# Surrogate-model predictions for possibly hypothetical materials (not calculations)

the a-SiO2/a-HfO2 interface with PoO_x interlayer was studied in ML-DFT-r2SCAN (remark: a learned potential made the glass; this method failed a lab check; the HfO2 is largely crystalline), where its threshold voltage shift ΔV_th equals -0.844 V. SiO2/HfO2 (amorphous, oxide dipole layer with P/Sc = 75/25) was studied in ML-DFT-r2SCAN (remark: a learned potential made the glass; this method failed a lab check; the HfO2 is largely crystalline), where its threshold voltage shift ΔV_th equals -0.395 V. Within ML-DFT-r2SCAN, amorphous SiO2/HfO2 with an oxide layer of 75% Dy and 25% Sr (remark: a learned potential made the glass; this method failed a lab check; the HfO2 is largely crystalline) is found to have a threshold voltage shift ΔV_th of -0.622 V. Within ML-DFT-r2SCAN, SiO2/HfO2 (amorphous, oxide dipole layer with Ge/Li = 50/50) (remark: a learned potential made the glass; this method failed a lab check; the HfO2 is largely crystalline) is found to have a threshold voltage shift ΔV_th of -0.546 V. SiO2/HfO2 (amorphous, oxide dipole layer with Nb/O = 75/25) was studied in ML-DFT-r2SCAN (remark: a learned potential made the glass; this method failed a lab check; the HfO2 is largely crystalline), where its threshold voltage shift ΔV_th equals -0.272 V. SiO2/HfO2 (amorphous, oxide dipole layer with Nb/Ce = 75/25) was studied in ML-DFT-r2SCAN (remark: a learned potential made the glass; this method failed a lab check; the HfO2 is largely crystalline), where its threshold voltage shift ΔV_th equals -0.384 V. Within ML-DFT-r2SCAN, SiO2/HfO2 (amorphous, oxide dipole layer with Sr/Al = 75/25) (remark: a learned potential made the glass; this method failed a lab check; the HfO2 is largely crystalline) is found to have a threshold voltage shift ΔV_th of -0.889 V. SiO2/HfO2 (amorphous, oxide dipole layer with Gd/Ta = 50/50) was studied in ML-DFT-r2SCAN (remark: a learned potential made the glass; this method failed a lab check; the HfO2 is largely crystalline), where its threshold voltage shift ΔV_th equals -0.209 V.